According to ML-r2SCAN, the (110) surface plane of RuGa intermetallic (Pm-3m) has a scalar surface stress ½ Tr f (positive if tensile) of 3.47 N/m.
At the ML-r2SCAN level, SiAs (100) (P2_1/c) shows a scalar surface stress ½ Tr f (positive if tensile) of 0.15 N/m.
At the ML-r2SCAN level, the (001) surface plane of Sr3Sn7 intermetallic (P4/n) shows a scalar surface stress ½ Tr f (positive if tensile) of 0.44 N/m.
According to ML-r2SCAN, Ta8NiSb8Ir7 (001) (Pnma) has a scalar surface stress ½ Tr f (positive if tensile) of 1.69 N/m.
According to ML-r2SCAN, the (001) surface plane of Ti2ZnAl3 intermetallic (Cmmm) has a scalar surface stress ½ Tr f (positive if tensile) of 1.82 N/m.
According to ML-r2SCAN, the (001) surface of Ga3Nb2N5Zn2 (I4/mmm) has a scalar surface stress ½ Tr f (positive if tensile) of 2.31 N/m.
At the ML-r2SCAN level, AlSiAs (110) (Pmn2_1) shows a scalar surface stress ½ Tr f (positive if tensile) of 0.54 N/m.
According to ML-r2SCAN, the (100) surface plane of nickel bismuth phosphide Ni9BiP2 (Fd-3m) has a scalar surface stress ½ Tr f (positive if tensile) of 1.94 N/m.
According to ML-r2SCAN, the (10-1) surface plane of titanium zirconium nitride Ti5ZrN6 (C2/m) has a scalar surface stress ½ Tr f (positive if tensile) of 4.06 N/m.
According to ML-r2SCAN, the (100) surface plane of SrInAu intermetallic (Pnma) has a scalar surface stress ½ Tr f (positive if tensile) of 0.72 N/m.
At the ML-r2SCAN level, the (211) surface plane of barium iron molybdenum oxide Ba2FeMoO6 (Fm-3m) shows a scalar surface stress ½ Tr f (positive if tensile) of -0.24 N/m.
At the ML-r2SCAN level, the (110) surface plane of scandium germanide Sc5Ge6 (Cmmm) shows a scalar surface stress ½ Tr f (positive if tensile) of 1.40 N/m.
According to ML-r2SCAN+rVV10, the (010) surface plane of potassium cadmium oxide K2Cd3O4 (C2/c) has a scalar surface stress ½ Tr f (positive if tensile) of 0.20 N/m.
At the ML-r2SCAN level, the (010) surface plane of gallium aluminum antimonide GaAl2Sb3 (Cc) shows a scalar surface stress ½ Tr f (positive if tensile) of 0.52 N/m.
According to ML-r2SCAN+rVV10, the (001) surface of Sr3BPS7 (Pnma) has a scalar surface stress ½ Tr f (positive if tensile) of 0.29 N/m.
At the ML-r2SCAN level, the (10-11) surface plane of Zr5Ni4 intermetallic (P6_3/mcm) shows a scalar surface stress ½ Tr f (positive if tensile) of 1.51 N/m.
At the ML-r2SCAN level, the (010) surface plane of YSn intermetallic (Cmcm) shows a scalar surface stress ½ Tr f (positive if tensile) of 0.83 N/m.
According to ML-r2SCAN, Sr3Te4Pb (010) (Cmcm) has a scalar surface stress ½ Tr f (positive if tensile) of 0.37 N/m.
According to ML-r2SCAN, the (110) surface plane of niobium germanide Nb3Ge (Pm-3n) has a scalar surface stress ½ Tr f (positive if tensile) of 2.21 N/m.
According to ML-r2SCAN, the (0001) surface plane of nickel bismuth sulfide NiBi3S6 (P6_322) has a scalar surface stress ½ Tr f (positive if tensile) of 0.36 N/m.
At the ML-r2SCAN+rVV10 level, the (11-20) surface of Sr2Ni2Sn (R-3m) shows a scalar surface stress ½ Tr f (positive if tensile) of 0.29 N/m.
According to ML-r2SCAN+rVV10, ordered AlSb0.25As0.75 (210) (P-43m) has a scalar surface stress ½ Tr f (positive if tensile) of 1.67 N/m.
According to ML-r2SCAN+rVV10, the (010) surface plane of yttrium aluminum selenide Y5AlSe5 (C2/m) has a scalar surface stress ½ Tr f (positive if tensile) of 0.74 N/m.
According to ML-r2SCAN, the (0001) surface plane of YNi3Zn9 intermetallic (R32) has a scalar surface stress ½ Tr f (positive if tensile) of 1.16 N/m.
At the ML-r2SCAN level, the (111) surface plane of HfMg3 intermetallic (Pm-3m) shows a scalar surface stress ½ Tr f (positive if tensile) of 0.57 N/m.
At the ML-r2SCAN+rVV10 level, the (0001) surface of TmAgTe2 (P-3m1) shows a scalar surface stress ½ Tr f (positive if tensile) of -0.46 N/m.
At the ML-r2SCAN level, the (101) surface of FeCoNi (Pnma) shows a scalar surface stress ½ Tr f (positive if tensile) of 1.76 N/m.
According to ML-r2SCAN, the (211) surface plane of SrIrIn4 intermetallic (Pmma) has a scalar surface stress ½ Tr f (positive if tensile) of 0.78 N/m.
At the ML-r2SCAN+U level, CoLi2GeO4 (100) (Pna2_1) shows a scalar surface stress ½ Tr f (positive if tensile) of -0.56 N/m.
At the ML-r2SCAN level, Al4SiO8 (20-1) (C2/m) shows a scalar surface stress ½ Tr f (positive if tensile) of 1.38 N/m.
According to ML-r2SCAN+rVV10, HgGaZr3LiSe9 (021) (Cm) has a scalar surface stress ½ Tr f (positive if tensile) of 0.14 N/m.
According to ML-r2SCAN, the (100) surface plane of YZr5Ru6 intermetallic (Cmmm) has a scalar surface stress ½ Tr f (positive if tensile) of 1.73 N/m.